Machine-learned estimates follow: all values approximate what the named method would give, and none is a calculation or measurement. Some random noise has been added.

According to surrogate HSE06, the neutral-state binding energy for the first-neighbour pair formed by one Ta atom in an interstitial position and Al at a site normally held by Si in SiGe equals 1.65 eV.
If you need the interstitial trapping energy for the defect in germanium made by adding an extra Cu atom between lattice sites to a single Be2V defect (remark: all defects neutral), surrogate HSE06 gives about 2.6 eV.
The pair binding energy obtained with surrogate HSE06 for the nearest-neighbour pair of substitutional Cl on the Ge site and the Se_Ge substitutional defect in Ge (Fd-3m) (remark: all defects neutral) is 2.20 eV.
The surrogate HSE06 total vacancy-dopant binding energy for the vacancy-centred TeSn2V cluster in Ge (remark: all defects neutral) is about 3.35 eV.
For the neutral-state binding energy of the first-neighbour pair formed by a single Sb atom replacing Si and one Zr atom in an interstitial position in silicon, surrogate HSE06 yields about 0.4 eV.
Surrogate HSE06 puts the association energy (energy released on pairing, with all species neutral) for a single O interstitial as a nearest neighbour of Pt on the Ge sublattice in SiGe (F-43m) at 0.4 eV.
The surrogate HSE06 result for the cluster binding energy (isolated neutral vacancy and dopants minus the neutral cluster) of the vacancy-centred P2Zn2V cluster in germanium is about 4.8 eV.
What does surrogate HSE06 give for the binding energy (energy released when two neutral defects form a neutral pair) of a single O atom replacing Si and interstitial Sc side by side in SiGe? 2.67 eV.
Result for Nb at an interstitial site added to a single Al4V defect in Ge (remark: all defects neutral), surrogate HSE06 level, stepwise interstitial binding energy: about 2.4 eV.
